Properties predicted by machine learning for known or invented materials

When tetragonal Hf2Te3Se (P4/n) is calculated with ML-r²SCAN+rVV10, the ε2^inter(5 eV) is 9.3.

We ran ML-DFT-r2SCAN on rhombohedral CaAg2Au4Sn (R-3m) and found that its ε2^inter(5 eV) is 4.48.

When orthorhombic CoPtSi2 (Pmn21) is calculated with ML-DFT-r2SCAN, the ε2^inter(5 eV) is 13.2.

When orthorhombic Sc6InBi (Amm2) is calculated with ML-DFT-r2SCAN, the ε2^inter(5 eV) is 7.77.

We ran ML-DFT-r2SCAN on SrCu3Al2 (Cmcm) and found that its ε2^inter(5 eV) is 5.24.

We ran ML-DFT-r2SCAN on monoclinic Ca4AuIn (C2/c) and found that its ε2^inter(5 eV) is 4.16.

When orthorhombic Ta3CoB5 (Amm2) is calculated with ML-DFT-r2SCAN, the ε2^inter(5 eV) is 11.4.

When orthorhombic Mg8Zn2Ga3 (Immm) is calculated with ML-DFT-r2SCAN, the ε2^inter(5 eV) is 1.78.

When orthorhombic Li2Ga3 (Imm2) is calculated with ML-r²SCAN+U, the ε2^inter(5 eV) is 4.84.

We ran ML-DFT-r2SCAN on LaNi6Ga6 (Immm) and found that its ε2^inter(5 eV) is 9.9.

We ran ML-DFT-r2SCAN on monoclinic Sc4Sb2PS (P2/m) and found that its ε2^inter(5 eV) is 7.90.

When orthorhombic SrY2Ti3Cu6 (Pmma) is calculated with ML-DFT-r2SCAN, the ε2^inter(5 eV) is 7.16.

We ran ML-DFT-r2SCAN on monoclinic CoNi4Be8 (P2/m) and found that its ε2^inter(5 eV) is 8.03.

We ran ML-r²SCAN+rVV10 on rhombohedral AlSn2Ge (R3m) and found that its ε2^inter(5 eV) is 8.45.

We ran ML-DFT-r2SCAN on hexagonal EuPdTl (P-62m) and found that its ε2^inter(5 eV) is 5.28.

We ran ML-DFT-r2SCAN on triclinic CePt2Ca2 (P-1) and found that its ε2^inter(5 eV) is 6.76.